Approximate values from a learned model for possibly hypothetical materials (not first-principles results):

Task: estimate the ML-r2SCAN+U result for NaGaO2 (space group P63/mmc) (remark: without LO-TO splitting).
Answer: maximum zone-center phonon frequency (no LO-TO splitting) 633 cm-1

Task: estimate the ML-r2SCAN+rVV10 result for BaGdAuSe3 (barium gadolinium gold selenide) (space group Cmcm, no. 63) (remark: without LO-TO splitting).
Answer: maximum zone-center phonon frequency (no LO-TO splitting) 178 cm-1